Properties predicted by machine learning

Within ML-r2SCAN+rVV10, the (1 0 -1) facet of TiAs2O5 (C2/c) is found to have an E_vac − E_VBM of 6.49 eV.
Within ML-r²SCAN, the (001) surface of Nb8B8O31S (Cm) is found to have an E_vac − E_VBM of 7.04 eV.
Within ML-r2SCAN+U+rVV10, the (001) surface of GeMoO5 (P4/n) is found to have an E_vac − E_VBM of 8.92 eV.
The (01-12) facet of Ni2GaSbO6 (R3) was studied in ML-r²SCAN, where its E_vac − E_VBM equals 5.99 eV.
The (1 1 3) facet of InSn2Br5 (Cmcm) was studied in ML-r²SCAN, where its E_vac − E_VBM equals 5.98 eV.
The (001) surface of LiAl2PSe2 (I-4m2) was studied in ML-r2SCAN+rVV10, where its E_vac − E_VBM equals 4.07 eV.
Within ML-r2SCAN+U, the (10-10) facet of Mg2Mn3O8 (P63mc) is found to have an E_vac − E_VBM of 6.78 eV.
Within ML-r2SCAN+rVV10, the (11-20) facet of TlScSeS (R3m) is found to have an E_vac − E_VBM of 4.96 eV.
Within ML-r²SCAN, the (12-32) facet of NiCoCrNbO6 (R-3) is found to have an E_vac − E_VBM of 5.16 eV.
The (0 0 1) facet of diindium trisulfide (In2S3) (R-3m) was studied in ML-r2SCAN+rVV10, where its E_vac − E_VBM equals 6.96 eV.
Within ML-r2SCAN+rVV10, the (1 1 0) facet of garnet-type Sr3Y2Ge3O12 is found to have an E_vac − E_VBM of 4.97 eV.
The (-213) surface of MoReS3Cl (P-1) was studied in ML-r2SCAN+rVV10, where its E_vac − E_VBM equals 5.53 eV.
Within ML-r²SCAN, the (10-14) facet of ordered MgTe0.5S0.5 (R-3m) is found to have an E_vac − E_VBM of 4.62 eV.
The (10-10) surface of RaCO3 (P-62m) was studied in ML-r²SCAN, where its E_vac − E_VBM equals 4.70 eV.
The (1 0 0) facet of YAgTe2 (P2/m) was studied in ML-r2SCAN+rVV10, where its E_vac − E_VBM equals 5.48 eV.
The (3 1 0) facet of Tl3(BO3)2F3 (C2/c) was studied in ML-r²SCAN, where its E_vac − E_VBM equals 7.44 eV.
Within ML-r²SCAN, the (01-12) facet of AlW(PO4)3 (R-3) is found to have an E_vac − E_VBM of 8.51 eV.
Within ML-r²SCAN, the (0 1 0) facet of Li7AgH8S8 (Pc) is found to have an E_vac − E_VBM of 5.51 eV.
The (10-10) facet of Na2Ca2Si2O7 (P-31m) was studied in ML-r²SCAN, where its E_vac − E_VBM equals 4.30 eV.
The (0 0 1) facet of NaBiTiO4 (Pnma) was studied in ML-r²SCAN, where its E_vac − E_VBM equals 5.91 eV.
Within ML-r²SCAN, the (1 1 1) facet of titanium(IV) oxide (TiO2) (Pa-3) is found to have an E_vac − E_VBM of 7.64 eV.
Within ML-r2SCAN+rVV10, the (1 0 -1) facet of LiScHfZrS6 (C2) is found to have an E_vac − E_VBM of 6.27 eV.
Within ML-r2SCAN+rVV10, the (0001) facet of Rb5Sr4ReO10 (P-6m2) is found to have an E_vac − E_VBM of 1.50 eV.
The (0 0 1) facet of Ti2V3Si22N24F12 (P21/m) was studied in ML-r2SCAN+rVV10, where its E_vac − E_VBM equals 4.76 eV.
The (110) surface of RbSr2Hf4O10F (P-1) was studied in ML-r²SCAN, where its E_vac − E_VBM equals 5.35 eV.
Within ML-r2SCAN+rVV10, the (02-1) surface of C4H18N2O9P2 (P-1) is found to have an E_vac − E_VBM of 6.60 eV.
Within ML-r²SCAN, the (110) surface of CdMgO2 (I-42d) is found to have an E_vac − E_VBM of 5.82 eV.
The (0 1 0) facet of LiCdGaS3 (Cm) was studied in ML-r²SCAN, where its E_vac − E_VBM equals 6.44 eV.
The (0001) facet of ordered Sr0.75Ca0.25Mg2As2O8 (P-3) was studied in ML-r²SCAN, where its E_vac − E_VBM equals 6.30 eV.
Within ML-r²SCAN, the (1 0 0) facet of trilithium tantalate (Li3TaO4) (Pmn21) is found to have an E_vac − E_VBM of 6.59 eV.
Within ML-r²SCAN, the (10-10) surface of Cs3AgO (P63/mmc) is found to have an E_vac − E_VBM of 2.75 eV.
The (1 0 3) facet of Li7BiSe2 (I4/mmm) was studied in ML-r²SCAN, where its E_vac − E_VBM equals 3.13 eV.